Estimated by a model fitted to DFT

crystal, functional, remark, ideal work of separation (W_sep) [J/m^2]
P213 RhSi(110) on P63/mmc Na3Sb(0001), ML-estimated r2SCAN+rVV10, this method failed a lab check: work of separation, 0.97
indium monotelluride (111) (Fm-3m)/NbIr3(110) (Pm-3m) interface, ML-estimated r2SCAN+rVV10, -, 2.85